Task: estimate the ML model of a dielectric-dependent hybrid+SOC result for β-AlGaO3/β-Al0.5In0.25Ga1.25O3 on β-Al0.5Ga1.5O3(010) (remark: this method failed a lab check).
Answer: conduction band step from β-AlGaO$_3$ to β-Al$_{0.5}$In$_{0.25}$Ga$_{1.25}$O$_3$ -0.92 eV

Task: estimate the ML model of a dielectric-dependent hybrid+SOC result for the Ba$_{0.5}$Sr$_{0.5}$TiO$_3$/Ba$_{0.5}$Ca$_{0.5}$Zr$_{0.25}$Hf$_{0.75}$O$_3$ heterojunction on a (001) SrZr$_{0.5}$Hf$_{0.5}$O$_3$ substrate (remark: this method failed a lab check).
Answer: conduction band step from Ba$_{0.5}$Sr$_{0.5}$TiO$_3$ to Ba$_{0.5}$Ca$_{0.5}$Zr$_{0.25}$Hf$_{0.75}$O$_3$ 1.94 eV

Task: estimate the ML model of a dielectric-dependent hybrid+SOC result for Ba0.5Ca0.5GeO3/PbTi0.25Ge0.75O3 on LSAT(001) (remark: this method failed a lab check).
Answer: conduction band step from Ba$_{0.5}$Ca$_{0.5}$GeO$_3$ to PbTi$_{0.25}$Ge$_{0.75}$O$_3$ 1.56 eV

Task: estimate the ML model of a dielectric-dependent hybrid+SOC result for the Ba$_{0.5}$Pb$_{0.5}$HfO$_3$/NaSbO$_3$ heterojunction on a (001) Ba$_{0.5}$Pb$_{0.5}$Hf$_{0.75}$Sn$_{0.25}$O$_3$ substrate (remark: this method failed a lab check).
Answer: conduction band step from Ba$_{0.5}$Pb$_{0.5}$HfO$_3$ to NaSbO$_3$ -2.83 eV